formula; symmetry; system; theory; remark; result
trigonal ZnScO; P3, no. 143; (10-11) facet; ML-r2SCAN meta-GGA; -; surface energy 0.96 J/m2
cubic tin(IV) nitride; Fd-3m, no. 227; C atom occupying a N lattice site; ML-r²SCAN with HSE06 band edges; further charges may be stable; transition level above valence band (0/-1) 1.15 eV
Ag3InGa2Se6; I-4; Mg on Ag's site; an ML model of the study of a defect (r²SCAN+rVV10, against HSE06's band edges); further charges may be stable; defect's formation energy in mid-gap, under the growth that favours it 0.25 eV
triclinic Si39GaC39As; P1, no. 1; -; ML-r2SCAN meta-GGA; -; electronic permittivity by r2SCAN 6.83